Estimated by a model fitted to DFT

According to surrogate r2SCAN+rVV10, a Fd-3m PrPt2(110)/Fm-3m BaSe(100) junction (remark: this method failed a lab check: work of separation) has a work of separation of 1.14 J/m².
At the surrogate r2SCAN+rVV10 level, a Pm-3m PdCu3(110)/Pca2_1 ZrO2(100) junction (remark: this method failed a lab check: work of separation) shows a work of separation of 1.3 J/m².